Estimates, from a fitted model

For each compound: ML-estimated total thermal conductivity [W/(cm K)]; ML-estimated melting point T_m [K]; ML-estimated mean atomic volume [Å³/atom]; ML-estimated bulk modulus [gigapascals]; ML-estimated Debye temperature θ_D [K]
PrNbO4, 0.0275 1984 13.57 132 391
Nd2CuRuO6, 0.0283 1782 12.06 161 393
Sb5GeTe5, 0.0071 774 30.7 38.5 180
ordered CdTe0.25Se0.75, 0.0320 1429 29.2 49.9 175
Nb2CuS6, 0.0439 1310 19.19 55 289
CuWF6 (P-1), 0.0154 690 13.90 20.2 225
Tb0.1Sc0.9H11Br2O6, 0.0143 572 11.38 22.4 289
Rb3DySb2 (P-3m1), 0.0086 1128 42.2 17.3 136
SbRhPd5, 0.206 1425 15.32 170 254
Er3Sc2S7, 0.0178 1757 21.2 83 311
RbCrF4, 0.0185 1273 15.28 47.6 353
AsH5, 0.0350 158 12.83 5.0 209
Hf0.9Y0.1O1.926, 0.0318 2483 11.63 192 455
KYTe2 (R-3m), 0.0223 1579 35.0 29.7 200
TlBi0.9Sb0.1S2, 0.0061 932 26.7 32.4 167
Al2Ba5Sb6, 0.0092 1395 36.6 33.4 190